ML-r2SCAN predicts that Sm2BiO2 (001) (I4/mmm) has a WF of 5.29 eV. ML-r²SCAN+rVV10 predicts that Pd12InBi3 (10-2) (C2/m) has a WF of 4.63 eV. ML-r2SCAN predicts that Hf6Zn6N (111) (Fd-3m) has a WF of 3.92 eV. ML-r2SCAN predicts that ZrTiAl (10-10) (P63/mmc) has a WF of 3.68 eV. ML-r2SCAN predicts that the (10-13) surface of Sr3La2Os10W5 (P-31m) has a WF of 3.13 eV. ML-r2SCAN gives the (133) surface of HfTi3Zn2 (Fmm2) a WF of 3.99 eV. ML-r2SCAN predicts that Sc8Ge3PTe4 (10-14) (R-3m) has a WF of 3.95 eV. ML-r2SCAN gives Hf2ZnGe2 (010) (C2/m) a WF of 4.47 eV.